Estimates for ideal, clean interfaces

cubic HfRu(110) grown on hexagonal TaSi$_{2}$(10$\bar{1}$1)
functional: ML-r2SCAN+rVV10
ideal work of separation (W$_{sep}$): 4.19 J m⁻²

hexagonal Zn(0001) grown on cubic FeSi(100)
functional: ML-r2SCAN+rVV10
remark: this method failed a lab check: work of separation
ideal work of separation (W$_{sep}$): 2.62 J m⁻²

Y(0001) on CaF2(111) (fluorite structure)
functional: ML-r2SCAN+rVV10
remark: this method failed a lab check: a work of adhesion's change between two substrates
separation work: 0.72 J m⁻²

I4/mcm Mo5Si3(110) on P63mc CdS(11-20)
functional: ML-r2SCAN+rVV10
remark: this method failed a lab check: work of separation
ideal work of separation (W$_{sep}$): 2.02 J m⁻²